Predictions of a model fitted to DFT for materials that may not exist (not calculations).

According to ML-HSE06, Ag4HgP10 [R3m] has an estimated band gap of 0.71 eV. At the ML-r2SCAN with HSE06's shift level, amorphous Si62Al26B12 oxide (remark: a learned potential made the glass; this method failed a lab check) shows an estimated Tauc gap of 6.92 eV. At the ML-r2SCAN+rVV10 level, amorphous La₂O₃-doped TiO₂ (8.1 mol% La₂O₃) (remark: a learned potential made the glass) shows a formation energy of -3.41 eV/atom. According to ML-r2SCAN+rVV10, amorphous Sb₃₉Te₃₆As₂₅ (remark: a learned potential made the glass) has a formation energy of 0.07 eV/atom. According to ML-r²SCAN, ZrSe₃(111) surface [Pm3̄m] has an adsorption energy of H2O by r2SCAN of -0.64 eV. At the ML-r²SCAN level, a ScCu₂Ga/ZnTe(110) Schottky contact shows an interface energy of 0.00 J/m². At the ML-r2SCAN+rVV10 with HSE06 band edges level, a Pb(001) coating on Sr-terminated SrHfO₃(101) shows an electron barrier of 2.81 eV. According to ML-r2SCAN+U, CoPdIrO6 [P-31c] has a shear modulus of 65 GPa. At the ML-HSE06 level, a Cr substitutional on Zn (Cr_Zn) in In₂ZnAg₂S₅ [Cm] (remark: further charges may be stable) shows a transition level above valence band (+1/0) of 0.25 eV. At the ML-r²SCAN level, a Pd₂B/InAlAs₂(110) Schottky contact shows an interface energy of 0.44 J/m². According to ML-r²SCAN, Cu₂Nb₇Hf₆Ge₂C₁₄ [Pm3̄m] has a plasma frequency of 3.47 eV. At the ML-RPBE level, Pd₅ZnPt₆(0001) surface [P6/mmm] shows an adsorption energy of H by RPBE of -0.43 eV.